# Predictions of a model fitted to DFT (not calculations)

With ML-r2SCAN+rVV10, we obtain for C12H18CuN4O4 (P21) an electron effective mass mn* (density of states) of 15.1 m_e. With ML-r2SCAN+rVV10, we obtain for C16H15IO3 (P-1) an electron effective mass mn* (density of states) of 7.4 m_e. Calculations on HgBr2 (P42/nmc) with ML-r2SCAN+rVV10 yield an electron effective mass mn* (density of states) of 0.231 m_e. Calculations on Mn3(Ge2O7)2 (P1) with ML-r2SCAN+U yield an electron effective mass mn* (density of states) of 4.3 m_e.